Compound	Functional	Remark	Result
amorphous Si57Ta25Y18 oxide	ML-DFT-r2SCAN	a learned potential made the glass	estimated gap with tail states 4.06 eV
rhombohedral Ti5Al2C3(0001) covered by cubic Au(110)	ML-r²SCAN+rVV10	this method failed a lab check	work of separation 4.41 J/m²